Estimated by a model fitted to DFT

Calculations on the Sn_Hf-F_i complex in HfO2 (Pca21) with estimated HSE06 (remark: shallow levels aren't counted) yield a 0/-1 ionization level above the VBM of 1.2 eV.